compound & space group & method & optical reflectivity at photon energies below Eg \\
\hline
Na2Au2F5 & P-421m, tetragonal & ML-hybrid DFT (HSE06) & 0.07 \\
ordered Mg0.25Cd0.75Te & P-43m, cubic & ML-r2SCAN and r2SCAN+rVV10 & 0.20 \\
Cd3Te2O9 & P63/mmc, hexagonal & ML-DFT (r2SCAN) & 0.11 \\
La3YSe6 & R-3, rhombohedral & ML-hybrid DFT (HSE06) & 0.16 \\
CsCN7 & P212121, orthorhombic & ML-DFT (r2SCAN) & 0.054 \\
Y2TiO4(CO3) & P-1, triclinic & ML-hybrid DFT (HSE06) & 0.10 \\
ordered Sn0.5Ge0.5Se0.25S0.75 & Pm, monoclinic & ML-DFT (r2SCAN) & 0.31 \\
ScYZn2As2O2 & P4mm, tetragonal & ML-hybrid DFT (HSE06) & 0.25 \\
Ga3Cu2AgSe2S4 & P-1, triclinic & ML-hybrid DFT (HSE06) & 0.19 \\
CaZrF6 & Cmme, orthorhombic & ML-hybrid DFT (HSE06) & 0.041 \\
InSbS & Pnma, orthorhombic & ML-hybrid DFT (HSE06) & 0.25 \\
C13H16O2 & P21 & ML-hybrid DFT (HSE06) & 0.056 \\
Sr8CaAl6N12 & Pm-3m & ML-hybrid DFT (HSE06) & 0.13 \\
MgH5C6N7O6 & P-1, triclinic & ML-hybrid DFT (HSE06) & 0.060 \\
Ca3Y2N4 & P21/c, monoclinic & ML-DFT (r2SCAN) & 0.18 \\
BaY4Ge5O17 & P21/m, monoclinic & ML-hybrid DFT (HSE06) & 0.08 \\